A fitted model's guesses for known or invented materials (not simulated directly):

When Y6Co4W6C2Se5 (Pbam) is calculated with ML-r²SCAN, the mean ε2 over 800–2500 nm (interband only, no Drude term) is 18.4. When In3B2As3C2 (P42/m) is calculated with ML-r²SCAN, the mean ε2 over 800–2500 nm (interband only, no Drude term) is 16.4. When Zn3Ga2Ag6Pt4 (P4/mmm) is calculated with ML-r²SCAN, the mean ε2 over 800–2500 nm (interband only, no Drude term) is 40.1. When V3Ru3Mn2 (Pmmm) is calculated with ML-r²SCAN, the mean ε2 over 800–2500 nm (interband only, no Drude term) is 45.2. When Er6Al9Zn3Pd40 (P-3m1) is calculated with ML-r²SCAN, the mean ε2 over 800–2500 nm (interband only, no Drude term) is 38.3. We ran ML-r²SCAN on Th2Ag (Pnma) and found that its mean ε2 over 800–2500 nm (interband only, no Drude term) is 70.8. When Ba5Si2B8 (Imma) is calculated with ML-r²SCAN, the mean ε2 over 800–2500 nm (interband only, no Drude term) is 14.7. When Ta5TiMn4Nb10Al (R-3m) is calculated with ML-r²SCAN, the mean ε2 over 800–2500 nm (interband only, no Drude term) is 60.6.